# Learned estimates of DFT results for possibly hypothetical materials (not calculations)

With ML-HSE06, we obtain for N on O's site in NbSbO4 in Pna21 (remark: further charges may be stable) a transition level above valence band (0/-1) of 0.90 eV. Calculations on Ge on Zr's site in SrZr4(PO4)6 in R-3 with ML-r2SCAN with HSE06 band edges (remark: further charges may be stable) yield a transition level above valence band (0/-1) of 5.11 eV. With ML-r2SCAN+rVV10 with HSE06 band edges, we obtain for a Mn_{Ga} center in chalcopyrite InGaAs2 (remark: further charges may be stable) a transition level above valence band (0/-1) of 0.22 eV. With ML-HSE06, we obtain for a P_{Si} center in Ag2HgSiS4 in No. 31 (remark: further charges may be stable) a transition level above valence band (0/-1) of 1.64 eV. Calculations on a Sn_{Y} center in yttrium copper tin sulfide Y3CuSnS7 in No. 173 with ML-r2SCAN with HSE06 band edges (remark: further charges may be stable) yield a transition level above valence band (0/-1) of 0.75 eV. With ML-r2SCAN with HSE06 band edges, we obtain for a Hf_{i} center in gadolinium hafnium tantalum oxide GdHfTaO6 in No. 1 (remark: further charges may be stable) a transition level above valence band (0/-1) of 4.88 eV. With ML-DD-RSH-CAM, we obtain for a Mg_{Bi} center in BiSbTe3 in No. 160 (remark: further charges may be stable) a transition level above valence band (0/-1) of 0.00 eV. With ML-HSE06, we obtain for a Li_{Zn} center in BeZnGe2As4 in No. 82 (remark: further charges may be stable) a transition level above valence band (0/-1) of 0.03 eV. Calculations on Ga on Se's site in MgGa2Se4 in C2/m with ML-DD-RSH-CAM (remark: further charges may be stable) yield a transition level above valence band (0/-1) of 1.92 eV. With ML-HSE06, we obtain for a V_{Cd} center in cadmium zinc cobalt telluride Cd8Zn23CoTe32 in No. 111 (remark: further charges may be stable) a transition level above valence band (0/-1) of 0.31 eV. With ML-r2SCAN with HSE06 band edges, we obtain for Br on O's site in Rh2O3 in Pbcn (remark: further charges may be stable) a transition level above valence band (0/-1) of 2.42 eV. With ML-r2SCAN+rVV10 with HSE06 band edges, we obtain for a V_{K} center in potassium zinc niobium selenide KZn2NbSe4 in No. 40 (remark: further charges may be stable) a transition level above valence band (0/-1) of 0.16 eV. With ML-r2SCAN with HSE06 band edges, we obtain for a N_{O} center in zirconium(IV) silicate (ZrSiO4) in No. 141 (remark: further charges may be stable) a transition level above valence band (0/-1) of 2.50 eV. Calculations on a N_{Se} center in Ge4Se9 in No. 29 with ML-HSE06 (remark: further charges may be stable) yield a transition level above valence band (0/-1) of 1.02 eV. With ML-HSE06, we obtain for an O_{i} center in holmium aluminium borate (HoAl3(BO3)4) in No. 155 (remark: further charges may be stable; 4f levels left out) a transition level above valence band (0/-1) of 3.09 eV. Calculations on a Ge_{Ti} center in Cs3TiOF5 in No. 107 with ML-HSE06 (remark: further charges may be stable) yield a transition level above valence band (0/-1) of 5.13 eV. With ML-r2SCAN with HSE06 band edges, we obtain for Pm on K's site in K3Bi2V3O12 in C2/c (remark: further charges may be stable; 4f levels left out) a transition level above valence band (0/-1) of 3.86 eV. Calculations on a Hg_{i} center in HgZnPO4 in No. 14 with ML-DD-RSH-CAM (remark: further charges may be stable) yield a transition level above valence band (0/-1) of 4.41 eV. Calculations on a vanadium-on-Cr antisite defect in vanadium chromium oxide V2CrO8 in No. 8 with ML-DD-RSH-CAM (remark: further charges may be stable) yield a transition level above valence band (0/-1) of 2.10 eV. Calculations on a Ge_{O} center in yttrium aluminium garnet (Y3Al5O12) in No. 230 with ML-HSE06 (remark: further charges may be stable) yield a transition level above valence band (0/-1) of 4.57 eV. With ML-HSE06, we obtain for a V_{S} center in NaCuZrSe2S in No. 100 (remark: further charges may be stable) a transition level above valence band (0/-1) of 1.18 eV. Calculations on a Nb_{Ti} center in calcium titanium vanadium oxide CaTiV2O8 in No. 119 with ML-r2SCAN with HSE06 band edges (remark: further charges may be stable) yield a transition level above valence band (0/-1) of 3.68 eV. With ML-HSE06, we obtain for an As_{S} center in silver zinc gallium sulfide AgZnGaS3 in No. 8 (remark: further charges may be stable) a transition level above valence band (0/-1) of 0.79 eV. Calculations on H on O's site in Zr3SiO8 in I-42m with ML-r2SCAN with HSE06 band edges (remark: further charges may be stable) yield a transition level above valence band (0/-1) of 5.07 eV.